Machine-learning estimates, not calculations

Task: estimate the ML-estimated r²SCAN+rVV10 result for orthorhombic NbB(010) on tetragonal Ti4O5(001).
Answer: ideal work of separation (W_sep) 3.1 J m⁻²

Q: What does ML-estimated r²SCAN+rVV10 give for trigonal TiSe2(0001) on hexagonal ZrTe(10-11)?
A: The ideal work of separation (W_sep) is 1.44 J m⁻².